# A fitted model's guesses for materials that may not exist (not calculations)

| Formula | Theory | Remark | Interface separation energy [J/m^2] |
|---|---|---|---|
| Si(110) [Fd-3m] with a SmRh(100) [Pm-3m] overlayer | ML-r²SCAN+rVV10 | this method failed a lab check | 4.06 |
| Sc2O3(100) [Ia-3] with a Cr3C(010) [Pnma] overlayer | ML-r²SCAN+rVV10 | this method failed a lab check | 2.31 |
| Si(100) [Fd-3m] with a TaS2(0001) [P6_3/mmc] overlayer | ML-r²SCAN+rVV10 | this method failed a lab check | 1.29 |
| Ca2SnO4(010) [Pbam] with a V3B2(100) [P4/mbm] overlayer | ML-r²SCAN+rVV10 | this method failed a lab check | 3.87 |
| Sb2S3(100) [Pnma] with a SiGe(110) [F-43m] overlayer | ML-r²SCAN+rVV10 | this method failed a lab check | 0.90 |
| K2S(111) [Fm-3m] with an Al(100) [Fm-3m] overlayer | ML-r²SCAN+rVV10 | this method failed a lab check | 0.30 |
| MgSc2S4(110) [Fd-3m] with a Nb6C5(11-1) [C2/m] overlayer | ML-r²SCAN+rVV10 | this method failed a lab check | 1.61 |
| TiGa3(001) [I4/mmm] with a Zn(0001) [P6_3/mmc] overlayer, fit 4 | ML-r²SCAN+rVV10 | this method failed a lab check | 2.13 |
| Tb(10-10) [P6_3/mmc] with a LaNbO4(110) [C2/c] overlayer | ML-r²SCAN+rVV10 | this method failed a lab check | 1.89 |
| I4/mmm In(101) on R-3m BaTiF6(11-20) | ML-r²SCAN+rVV10 | this method failed a lab check | 0.22 |
| GaN(11-20) [P6_3mc] with a Li2S(110) [Fm-3m] overlayer, fit 2 | ML-r²SCAN+rVV10 | this method failed a lab check | 0.97 |
| NbB(010) [Cmcm] with a CaPdF6(01-12) [R-3] overlayer | ML-r²SCAN+rVV10 | this method failed a lab check | 5.42 |